| formula | theory | remark | result |
|---|---|---|---|
| melt-quenched amorphous Ge–As–S (39 at.% Ge, 17 at.% As and 44 at.% S) | ML-HSE | a learned potential made the glass | estimated electronic band gap ignoring tail states 2.0 eV |
| melt-quenched amorphous Ge-Ta-O-N (cation ratio Ge:Ta = 96:4, N/(N+O) = 0.12) | ML-r²SCAN | a learned potential made the glass | estimated band gap including tail states 3.0 eV |
| amorphous Si65Al25Ti10 oxynitride with 10% N | ML-HSE | a learned potential made the glass | estimated band gap including tail states 3.8 eV |
| melt-quenched amorphous Ge–Te–Se (37 at.% Ge, 11 at.% Te and 52 at.% Se) | ML-HSE | a learned potential made the glass | estimated electronic band gap ignoring tail states 1.8 eV |
| amorphous Sb14Ga6S80 | ML-r2SCAN+D3 | a learned potential made the glass | estimated electronic band gap ignoring tail states 1.5 eV |
| melt-quenched amorphous Ge–Sb–Te–S (20 at.% Ge, 5 at.% Sb, 52 at.% Te and 23 at.% S) | ML-r2SCAN+D3 | a learned potential made the glass | estimated electronic band gap ignoring tail states 1.2 eV |
| melt-quenched amorphous Sc-Si-Ti-O-N (cation ratio Sc:Si:Ti = 59:33:8, N/(N+O) = 0.15) | ML-r²SCAN | a learned potential made the glass | estimated band gap including tail states 2.9 eV |
| melt-quenched amorphous ScSiOx (Sc:Si = 64:36) | ML-HSE | a learned potential made the glass | estimated band gap including tail states 5.5 eV |
| melt-quenched amorphous Mg-Si-Y-O-N (cation ratio Mg:Si:Y = 49:41:10, N/(N+O) = 0.22) | ML-HSE | a learned potential made the glass | estimated band gap including tail states 4.3 eV |
| melt-quenched amorphous Te–Se (23 at.% Te and 77 at.% Se) | ML-HSE | a learned potential made the glass | estimated electronic band gap ignoring tail states 1.7 eV |
| melt-quenched amorphous Ga–Si–Se (10 at.% Ga, 16 at.% Si and 74 at.% Se) | ML-HSE | a learned potential made the glass | estimated electronic band gap ignoring tail states 2.3 eV |
| melt-quenched amorphous AsTe (atomic ratio As:Te = 30:70) | ML-HSE | a learned potential made the glass | estimated electronic band gap ignoring tail states 1.2 eV |